According to ML-revTPSS, Co4Mn3AlB16 [Cm] has an energy of formation of -0.3 eV per atom.